HfHSI (R3m), temp. 300 K; ML-r2SCAN+rVV10; isotopically pure lattice thermal conductivity: 15.3 W/(m K)
ordered Ge0.5Si0.5 (P213), (100)-oriented surface; ML-RPBE; adsorption energy of O by RPBE: -0.64 eV
Th3Au3Co8 (Immm), (011)-oriented surface; ML-r²SCAN; surface energy: 1.53 J/m²
Gd2Se2S (Immm), (101) surface, from the bulk band edges; ML-HSE06; ionization potential: 5.95 eV
largely disordered CuIr deposited on a-HfSiO4; ML-r²SCAN (remark: a learned potential made the glass); unrelaxed work of separation: 1.01 J/m²
ZrTaSi2P2 (P4mm); ML-r²SCAN; predicted band gap: 0.00 eV
TiO2–PbO glass (69 mol% TiO2, 31 mol% PbO); ML-r2SCAN with HSE06's shift (remark: a learned potential made the glass; this method failed a lab check); predicted Tauc gap: 3.63 eV
Sr6Cd5 (Immm); ML-r²SCAN; bulk modulus: 23.6 GPa